Machine-learning estimates for materials that may not exist:

Task: estimate the ML-DFT-r2SCAN result for SrGe2Te14Pt9 (P-1).
Answer: mean acoustic wave velocity 1.84 km s⁻¹

Task: estimate the ML-DFT-r2SCAN result for ScLaN4Al2 (P4/mmm).
Answer: mean acoustic wave velocity 4.55 km s⁻¹